Estimates, from a fitted model

For each compound: ML-estimated thermal conductivity κ [W/(cm K)]; ML-estimated heat of formation [eV atom⁻¹]; ML-estimated Debye temperature θ_D [K]
lithium tantalum fluoride Li₃TaF₈, 0.0209, -3.34, 392
neodymium aluminum oxide Nd₃Al₅O₁₂, 0.083, -3.62, 631
hafnium yttrium oxide Hf₀.₉₅Y₀.₀₅O₁.₉₂₆, 0.051, -3.90, 468
KYZnS3, 0.0194, -1.78, 269
Sr₄SiAs₄, 0.0131, -1.12, 257
magnesium tin phosphide MgSnP₂, 0.078, -0.42, 346
cobalt bromide CoBr, 0.0302, -0.48, 168
Ag1.001Ga4.386S8.5269O0.0861, 0.0148, -0.80, 279